Machine-learning estimates, not calculations

| formula | theory | remark | W$_{sep}$ [J/m^2] |
|---|---|---|---|
| C2/c LuNbO4(110) on Pm-3m Na3OCl(100) | ML-predicted r2SCAN+rVV10 | - | 1.7 |
| Pm-3m YAg(110) on Fd-3m Ca2Ta2O7(110) | ML-predicted r2SCAN+rVV10 | this method failed a lab check: work of separation | 1.4 |